the titanium molybdenum carbide Ti₉Mo₁₀C₁₄ (space group Fd-3m) was studied in ML-DFT-r2SCAN, where its Debye temperature (Θ_D) equals 717 K. GeRu₄Sr₃ (space group P4/mmm) was studied in ML-DFT-r2SCAN, where its Debye temperature (Θ_D) equals 239 K. RhPt₂In₂CrLa₅ (space group R3m) was studied in ML-DFT-r2SCAN, where its imaginary part of the dielectric constant due to interband transitions at 0.75 eV equals 42.0. Within ML-r²SCAN+rVV10, the aluminum titanium selenide AlTiSe₃ (space group Cm) (for T = 300 K) is found to have a κ_L at 100 nm grain size of 3.69 W/mK.